Estimates, from a fitted model

Columns: ML-estimated volume per atom [Å³]; ML-estimated bulk modulus B [GPa]; ML-estimated hardness [GPa]; ML-estimated melting temperature [kelvin]; ML-estimated formation enthalpy [eV per atom]
Tb₀.₀₈Yb₀.₉₂CrSb₃ is 24 73 2.98 1195 -0.52
GeHo₅In₄PbRh₂ is 23 82 4.01 1520 -0.76
F₁₁GdPt₂ is 14.1 32.1 2.85 744 -2.26
CuNbSe2 is 18.8 81 2.65 1346 -0.74
H₃Mn₃Sb₃Se₇Zn is 22 29.3 1.59 891 -0.41
Br₂CuK₂O₄Se is 21 19.0 1.44 709 -1.25
Rb3TaH12S3Cl14 is 21 8.6 0.58 387 -1.02
AsFHLiO₃ is 11.8 33.9 2.39 706 -1.80
ScHO (Fm-3m) is 10.0 130 7.8 1914 -2.46
Al₂NiSi₃ is 14.9 118 8.3 1050 -0.25
Cs₂H₁₂Ni₁₂ is 9.9 78 3.74 969 -0.07
BaGe₅Mn₂O₁₆Sr₂ is 13.7 95 6.6 1540 -2.36
BHIN is 19.1 15.5 2.30 592 -0.67
Pt₀.₁Ga₀.₉ is 17.5 81 3.03 620 -0.26
CeClCrO₄ is 16.7 46.9 4.08 1254 -2.57
NiSeTe3 is 24 51 1.81 857 -0.17
Ca3As8PbSe16 is 26 32.1 1.10 858 -0.57
BRh₆Si₄ is 12.7 224 10.6 1802 -0.73
Be2SiGeAs4 is 19.1 82 8.9 1520 -0.24
CaGe₂Sb₂ is 26 46.9 2.94 1023 -0.38
In₂Se₀.₁₅S₂.₈₅ is 23 57 2.37 1246 -0.73
GaGd₄NO₈Si is 13.7 142 8.7 2149 -3.26
KN₃O₉Zn is 13.4 21.7 1.09 567 -0.76
CsF₉O₃SSi₄ is 17.3 18.0 3.03 624 -3.14